# Output of a DFT surrogate for known or invented materials

According to ML-r2SCAN+rVV10, SnBi2O5 (Pnma) has a formation energy from the elements of -1.48 eV atom⁻¹.

At the ML-r2SCAN meta-GGA level, orthorhombic intermetallic CrMnRu2(010) surface (Amm2) shows an E_vac − EF of 4.53 eV.

According to ML-r2SCAN+rVV10, non-crystalline Ta0.81Ti0.13La0.06O2.38 (remark: a learned potential made the glass) has a density (d) of 7.12 g/cc.

At the ML-HSE06 hybrid DFT level, rhombohedral lanthanum tungsten oxide (La2W4O15) (R-3m) shows a high-frequency dielectric constant ε∞ of 2.95.